Machine-learning estimates, not calculations

Q: What does surrogate r2SCAN+rVV10 give for tetragonal Sn(101) on monoclinic Ag2SiS3(10-1) (remark: this method failed a lab check: work of separation)?
A: The work of separation per unit area is 0.6 J/m^2.

Q: What does surrogate r2SCAN+rVV10 give for Na(110) on a Li2CO3(001) substrate (remark: this method failed a lab check: a work of adhesion's change between two substrates)?
A: The interface separation energy is 0.4 J/m^2.

Task: estimate the surrogate r2SCAN+rVV10 result for orthorhombic Ta5B6(010) on cubic RhSi(110).
Answer: work of separation per unit area 4 J/m^2

Q: What does surrogate r2SCAN+rVV10 give for hexagonal Be(10-10) on tetragonal Bi2O2Se(112) (remark: this method failed a lab check: work of separation)?
A: The work of separation per unit area is 1.6 J/m^2.

Task: estimate the surrogate r2SCAN+rVV10 result for tetragonal Ti5Se4(100) on cubic RbH(110) (remark: this method failed a lab check: work of separation).
Answer: work of separation per unit area 0.4 J/m^2

Task: estimate the surrogate r2SCAN+rVV10 result for CsCl-type VTc(111) on hexagonal PtSn(10-10).
Answer: work of separation per unit area 3.1 J/m^2

Task: estimate the surrogate r2SCAN+rVV10 result for hexagonal Co(10-10) on tetragonal CuAl2(101).
Answer: work of separation per unit area 3.4 J/m^2

Task: estimate the surrogate r2SCAN+rVV10 result for Na(110) on an OsO2(110) substrate (remark: this method has passed no lab check, and failed one on pairs that react).
Answer: interface separation energy 1.6 J/m^2

Task: estimate the surrogate r2SCAN+rVV10 result for orthorhombic Si2N2O(010) on rhombohedral KErTe2(10-14).
Answer: work of separation per unit area 1.6 J/m^2

Task: estimate the surrogate r2SCAN+rVV10 result for cubic V3Si(111) on C11b TaNi2(110).
Answer: work of separation per unit area 4.3 J/m^2

Task: estimate the surrogate r2SCAN+rVV10 result for I-42d CuGaSe2(110) on Pnma CaTiO3(100).
Answer: work of separation per unit area 1 J/m^2

Task: estimate the surrogate r2SCAN+rVV10 result for cubic HfN(100) on cubic Nb3Sn(110).
Answer: work of separation per unit area 3.1 J/m^2

Task: estimate the surrogate r2SCAN+rVV10 result for tetragonal Cu2HgSiTe4(103) on orthorhombic Li2PdO2(001).
Answer: work of separation per unit area 0.4 J/m^2

Task: estimate the surrogate r2SCAN+rVV10 result for orthorhombic CdP2(010) on tetragonal AgYTe2(001).
Answer: work of separation per unit area 0.6 J/m^2

Q: What does surrogate r2SCAN+rVV10 give for orthorhombic AlTaO4(001) on scheelite-type SrZnF4(101)?
A: The work of separation per unit area is 1.2 J/m^2.

Task: estimate the surrogate r2SCAN+rVV10 result for CrSi2-type NbGe2(0001) on cubic ZrO2(111) (remark: this method failed a lab check: work of separation).
Answer: work of separation per unit area 1.4 J/m^2